Values estimated by a neural network for possibly hypothetical materials (not calculations):

With ML-r2SCAN+rVV10, we obtain for Bi$_{2}$O$_{3}$-Ta$_{2}$O$_{5}$-Nb$_{2}$O$_{5}$ glass (21 mol% Ta$_{2}$O$_{5}$ and 14 mol% Nb$_{2}$O$_{5}$, balance Bi$_{2}$O$_{3}$) (remark: a learned potential made the glass) a modulus of elasticity of 57 GPa. With ML-r2SCAN+rVV10, we obtain for SnO$_{2}$/Al$_{2}$O$_{3}$-doped GeO$_{2}$ glass (13.7 mol% SnO$_{2}$ and 5.3 mol% Al$_{2}$O$_{3}$) (remark: a learned potential made the glass) a modulus of elasticity of 56 GPa. Calculations on B$_{2}$O$_{3}$-TeO$_{2}$ glass (36.1 mol% TeO$_{2}$, balance B$_{2}$O$_{3}$) with ML-r2SCAN+rVV10 (remark: a learned potential made the glass) yield a modulus of elasticity of 38.5 GPa. With ML-r2SCAN+rVV10, we obtain for Si$_{0.72}$Zr$_{0.28}$O$_{2}$ glass (remark: a learned potential made the glass) a modulus of elasticity of 69 GPa. Calculations on Ti$_{0.7}$Zr$_{0.3}$O$_{2}$ glass with ML-r2SCAN+rVV10 (remark: a learned potential made the glass) yield a modulus of elasticity of 129 GPa. With ML-r2SCAN+rVV10, we obtain for Te$_{40}$Ge$_{31}$Sb$_{18}$As$_{11}$ glass (remark: a learned potential made the glass) a modulus of elasticity of 28.3 GPa. With ML-r2SCAN+rVV10, we obtain for Te$_{44}$Se$_{39}$Al$_{17}$ glass (remark: a learned potential made the glass) a modulus of elasticity of 20.7 GPa. With ML-r2SCAN+rVV10, we obtain for Sb$_{71}$As$_{10}$Te$_{10}$S$_{9}$ glass (remark: a learned potential made the glass) a modulus of elasticity of 29.2 GPa. Calculations on O$_{79}$H$_{15}$B$_{6}$ glass (2.886 g/cc) with ML-r2SCAN+rVV10 (remark: a learned potential made the glass) yield a modulus of elasticity of 273 GPa. With ML-r2SCAN+rVV10, we obtain for Te$_{48}$Se$_{28}$Sn$_{24}$ glass (remark: a learned potential made the glass) a modulus of elasticity of 21.1 GPa. Calculations on amorphous Si15Ge19Te66 with ML-r2SCAN+rVV10 (remark: a learned potential made the glass) yield a modulus of elasticity of 19.6 GPa. With ML-r2SCAN+rVV10, we obtain for amorphous Si27Ge17Te56 (remark: a learned potential made the glass) a modulus of elasticity of 22.7 GPa. Calculations on Sb$_{55}$Te$_{38}$S$_{7}$ glass with ML-r2SCAN+rVV10 (remark: a learned potential made the glass) yield a modulus of elasticity of 23.5 GPa. Calculations on ZnO-GeO$_{2}$-WO$_{3}$-Al$_{2}$O$_{3}$ glass (25.4 mol% GeO$_{2}$, 12.7 mol% WO$_{3}$ and 5.8 mol% Al$_{2}$O$_{3}$, balance ZnO) with ML-r2SCAN+rVV10 (remark: a learned potential made the glass) yield a modulus of elasticity of 78 GPa. With ML-r²SCAN, we obtain for amorphous Fe77B20Zr3 (remark: a learned potential made the glass; the modulus is about 15% above a fully relaxed glass's) a modulus of elasticity of 169 GPa. With ML-r2SCAN+rVV10, we obtain for Al$_{2}$O$_{3}$/Ta$_{2}$O$_{5}$-doped HfO$_{2}$ glass (5.5 mol% Al$_{2}$O$_{3}$ and 3.8 mol% Ta$_{2}$O$_{5}$) (remark: a learned potential made the glass) a modulus of elasticity of 149 GPa. Calculations on H$_{45}$Si$_{43}$P$_{12}$ glass (1.821 g/cc) with ML-r2SCAN+rVV10 (remark: a learned potential made the glass) yield a modulus of elasticity of 45.0 GPa. With ML-r²SCAN, we obtain for glassy Al$_{60}$Zr$_{18}$B$_{14}$Ni$_{8}$ (remark: a learned potential made the glass; the modulus is about 15% above a fully relaxed glass's) a modulus of elasticity of 127 GPa. Calculations on La$_{2}$O$_{3}$/P$_{2}$O$_{5}$-doped HfO$_{2}$ glass (14.3 mol% La$_{2}$O$_{3}$ and 4.8 mol% P$_{2}$O$_{5}$) with ML-r2SCAN+rVV10 (remark: a learned potential made the glass) yield a modulus of elasticity of 115 GPa. With ML-r2SCAN+rVV10, we obtain for Si$_{0.86}$Zr$_{0.14}$O$_{2}$ glass (remark: a learned potential made the glass) a modulus of elasticity of 66 GPa. With ML-r²SCAN, we obtain for glassy Co$_{67}$Cu$_{33}$ (remark: a learned potential made the glass; the modulus is about 15% above a fully relaxed glass's) a modulus of elasticity of 131 GPa. Calculations on amorphous Co55B39Ti6 with ML-r²SCAN (remark: a learned potential made the glass; the modulus is about 15% above a fully relaxed glass's) yield a modulus of elasticity of 226 GPa. With ML-r2SCAN+rVV10, we obtain for amorphous Sn59Zn21Mg14Hf6 oxide (remark: a learned potential made the glass) a modulus of elasticity of 126 GPa. Calculations on Ge$_{47}$Te$_{39}$In$_{14}$ glass with ML-r2SCAN+rVV10 (remark: a learned potential made the glass) yield a modulus of elasticity of 38.8 GPa.